Machine-learning estimates, not calculations

{"formula": "SiSe2 (110) [Ibam] with a LiCoO2 (10-14) [R-3m] overlayer", "xc": "estimated r2SCAN+rVV10", "work of separation [J/m²]": 0.4}
{"formula": "CaGe2O5 (010) [P-1] with a LaN (100) [Fm-3m] overlayer", "xc": "estimated r2SCAN+rVV10", "work of separation [J/m²]": 0.68}
{"formula": "Sb2Se3 (101) [Pnma] with a Ba3In2O6 (001) [I4/mmm] overlayer", "xc": "estimated r2SCAN+rVV10", "work of separation [J/m²]": 0.28}
{"formula": "KTbS2 (0001) [R-3m] with an Er (10-11) [P63/mmc] overlayer", "xc": "estimated r2SCAN+rVV10", "remark": "this method failed a lab check: work of separation", "work of separation [J/m²]": 0.29}